# Values estimated by a neural network for possibly hypothetical materials

[ML-DFT (r2SCAN)] In2 Ir12 Sc5 Zr5 (P1): cohesive energy with spin-orbit coupling = 6.29 eV/atom
[ML-DFT (r2SCAN)] Hf1 Ni2 Te4 (C2/m): cohesive energy with spin-orbit coupling = 3.78 eV/atom